Calculated results with some random noise added

crystal	space group	system	theory	remark	result
wurtzite ZnO	-	tin replacing a zinc atom beside fluorine on the oxygen site	approximate HSE06	-	association energy for F_O(+1) + Sn_Zn(+2) → F_O–Sn_Zn(+3) -1.16 eV
monoclinic ZrO2	-	Ca on Zr's site next to Sc on Zr's site	approximate HSE06	the host may rearrange around Ca_Zr–Sc_Zr(0); the host may rearrange around Ca_Zr(0)	fixed-charge binding energy for Ca_Zr(0) + Sc_Zr(0) → Ca_Zr–Sc_Zr(0) 0.84 eV
quartz-type GeO2	-	Hf at a site normally held by Ge next to a single Si atom replacing Ge	approximate HSE06	-	binding energy (positive if they attract) (between neutral defects) -0.09 eV
baddeleyite-type HfO2	-	substitutional Sn on the Hf sublattice	approximate HSE06	-	distance of the +1/0 level below the conduction band 5.23 eV
zinc-blende SiGe	-	As-on-Si substitution directly beside a single F interstitial, an ordered alloy	approximate HSE06	As_Si–F_i(+2) can rearrange into a lower defect	ε(+2/0) − E_V 0.12 eV
zircon, ZrSiO4	-	nearest-neighbour pair of one Y atom in place of a host Zr atom and the Y_Zr substitutional defect	approximate HSE06	-	energy gain upon Y_Zr(0) + Y_Zr(0) → Y_Zr–Y_Zr(0) -0.01 eV
wurtzite GaN	P63mc	C on Ga's site next to C on N's site	approximate HSE06	the host may rearrange around C_Ga–C_N(+4); C_Ga–C_N(+4) may not be converged; the host may rearrange around C_N(+3)	binding energy (Fermi level at the valence band's top) 2.86 eV
2H-MoS2	-	Se substituting for S immediately neighbouring the Mo vacancy	approximate HSE06	-	fixed-charge binding energy for Se_S(0) + v_Mo(-1) → Se_S–v_Mo(-1) 0.2 eV
wurtzite AlN	-	nearest-neighbor pair of a H atom at an interstitial site and a Zr_Al substitution	approximate HSE06	-	binding energy (positive if they attract) (Zr_Al(+1) + H_i(+1) → Zr_Al–H_i(+2)) 0.05 eV
4H-SiC	P63mc	P on Si's site next to interstitial C	approximate HSE06	-	binding energy for all-neutral constituents 2.28 eV
rock-salt TiN	-	Ru_Ti with a neighbouring V_Ti	approximate r2SCAN	The lowest form has the vacancy as far from the guest as the definition allows, so they may repel, and be kept together only by the definition	migration enthalpy (in all three dimensions) 3.93 eV
rutile SnO2	-	single Zn atom replacing Sn directly beside a single Sb atom replacing Sn	approximate HSE06	-	binding energy (positive if they attract) (between neutral defects) 2.59 eV
CuAu-I ordered InGaAs2	P-4m2	interstitial H in the first coordination shell of the Sn_In substitutional defect, an ordered alloy	approximate HSE06	-	pair binding energy (Sn_In(+1) + H_i(+1) → Sn_In–H_i(+2)) -0.33 eV
InP	F-43m	Ga migration by the vacancy mechanism, zinc-blende, on In's site, paired with a vacancy of In, charge -3	approximate r2SCAN	-	migration barrier (in all three dimensions) 2.75 eV
α-Al2O3	R-3c	C occupying one Al site adjacent to the O vacancy	approximate HSE06	a lower state of C_Al–v_O(+4) may be missing; C_Al–v_O(+4) may not be converged; C_Al–v_O can rearrange into a lower defect	binding energy of the +4 complex 0.37 eV
CaF2	Fm-3m	nearest-neighbor pair of a vacancy on the F site and a vacancy on the Ca site	approximate HSE06	-	binding energy (positive if they attract) (v_Ca(-2) + v_F(+1) → v_Ca–v_F(-1)) 1.32 eV
β-Si3N4	-	Al at a Si site next to substitutional C on the N sublattice	approximate HSE06	-	E(-1/-2) − E_VBM 3.46 eV
β-Ga2O3	-	Li on the Ga sublattice paired with a single O vacancy at nearest-neighbour distance	approximate HSE06	-	position of the 0/-2 level above the VBM 3.08 eV
In2O3	-	interstitial Ar atoms in charge state 0, bixbyite	approximate r2SCAN	-	diffusion barrier (in all three dimensions) 2.85 eV
α-quartz SiO2	-	sulfur on the oxygen site paired with a sodium atom at an interstitial site	approximate HSE06	the host may rearrange around Na_i(-1)	binding energy of the -1 complex 1.06 eV
InGaZnO4	P2/m	aluminum atom occupying a gallium site paired with an extra, interstitial oxygen atom, an ordered alloy	approximate HSE06	-	binding energy of the pair in charge state +1 -0.05 eV
A-La2O3	-	complex of an empty La lattice site and the Al_La substitutional defect at nearest-neighbour separation	approximate HSE06	the host may rearrange around Al_La–v_La(0); Al_La–v_La can rearrange into a lower defect; the host may rearrange around v_La(0)	pair binding energy at total charge 0 0.2 eV
c-Si	-	nearest-neighbor pair of a Zn_Si substitution and substitutional Sb on the Si sublattice	approximate HSE06	-	association energy for Sb_Si(+1) + Zn_Si(-1) → Sb_Si–Zn_Si(0) 1.1 eV
HfSiO4	I41/amd	complex of N at an O site and a H_i interstitial	approximate HSE06	-	binding energy of the 0 complex 2.27 eV